compound  theory  remark  density (d) [g/cm^3]
amorphous Si21.4Al10Ga4.3O64.3  ML-r2SCAN+rVV10  a learned potential made the glass  2.6
amorphous La77Zr12Al11 oxide  ML-r2SCAN+rVV10  a learned potential made the glass  5.9
calcium-iridium-magnesium glass (61 at.% Ca, 33 at.% Ir and 6 at.% Mg)  ML-r2SCAN meta-GGA  a learned potential made the glass  4.8
amorphous Hf22.4B13.1O64.5  ML-r2SCAN+rVV10  a learned potential made the glass  7.2
amorphous In27.9Sn6.2Ga4.7O61.2  ML-r2SCAN+rVV10  a learned potential made the glass  6.7
amorphous germanium-arsenic-selenium (26 at.% Ge, 53 at.% As and 21 at.% Se)  ML-r2SCAN+rVV10  a learned potential made the glass  4.8
amorphous Ba42Ge38La13Si7 oxide  ML-r2SCAN+rVV10  a learned potential made the glass  5.1
amorphous arsenic-tellurium-selenium (37 at.% As, 16 at.% Te and 47 at.% Se)  ML-r2SCAN+rVV10  a learned potential made the glass  4.7
iron-molybdenum-boron glass (58 at.% Fe, 7 at.% Mo and 35 at.% B)  ML-r2SCAN meta-GGA  a learned potential made the glass  7.3
amorphous Zn28As72  ML-r2SCAN+rVV10  a learned potential made the glass  5.1
amorphous Zn23.5Sn13.4Al5O58  ML-r2SCAN+rVV10  a learned potential made the glass  5.8
amorphous B18.1Al16.9Ca6.2O58.8  ML-r2SCAN+rVV10  a learned potential made the glass  2.6
titanium-gallium-germanium glass (45 at.% Ti, 17 at.% Ga and 38 at.% Ge)  ML-r2SCAN+rVV10  a learned potential made the glass  5.8
amorphous Hf27.2Mg10O59.7N3.1  ML-r2SCAN+rVV10  a learned potential made the glass  8.4
amorphous Si20.9B10.8Al2.9Ba1.4O63.9  ML-r2SCAN+rVV10  a learned potential made the glass  2.3
amorphous W83Hf14Zn3 oxide  ML-r2SCAN+rVV10  a learned potential made the glass  5.7